Machine-learning estimates, not calculations

tetragonal Mo₅Si₃(110) with a tetragonal Ta₅Ge₃(110) overlayer was studied in surrogate r2SCAN+rVV10, where its ideal work of separation (W_sep) equals 5.48 J m⁻².